Estimates for ideal, clean interfaces

Formula, Method, Remark, Work of separation [J m-2]
P-421c Pd4Se(001) on Pa-3 SrN2O6(100), estimated r²SCAN+rVV10, this method failed a lab check: work of separation, 0.59
Fm-3m HfN(100) on P4/mmm MnIr(110), estimated r²SCAN+rVV10, -, 3.16